ML-r2SCAN predicts that Ag₂GaBO₄ [#82] has an ω_LO,max of 989 cm^-1.

ML-r2SCAN predicts that Ba₃SrMg₄F₁₆ [#8] has an ω_LO,max of 574 cm^-1.